ML-r²SCAN gives monoclinic TaIr₄Si [P2₁/m, No. 11] a predicted bandgap of 0.00 eV.
ML-r²SCAN+rVV10 predicts that NH4TlCl4 [I41/a] has a predicted bandgap of 2.73 eV.
ML-r²SCAN+rVV10 with HSE06 band edges predicts that a V_{Ba} center in tetragonal BaZn₃S₄ [I4̄2m, No. 121] (remark: further charges may be stable) has a (-/0) defect level above the top of the valence band of 0.57 eV.
ML-r²SCAN gives monoclinic Ba₈Sb₂Te [C2/m, No. 12] a plasma energy of 1.15 eV.
ML-r²SCAN+rVV10 predicts that Ru4GaGe3 [Im-3m] has a B_0 of 243 GPa.
ML-r²SCAN+rVV10 gives the PtTe/monolayer ZrS₃ contact an unrelaxed interfacial cleavage energy of 0.30 J m-2.
ML-HSE gives monoclinic Ba₂HfSnF₁₂ [P2₁/c, No. 14] an optical dielectric constant of 2.23.
ML-HSE06 + spin-orbit coupling gives ZnSe0.25Te0.75/MgS0.1875Se0.8125 on In0.875Al0.125As(001) (remark: this method failed a lab check) a valence band offset E_v(ZnSe₀.₂₅Te₀.₇₅) − E_v(MgS₀.₁₈₇₅Se₀.₈₁₂₅) of 1.62 eV.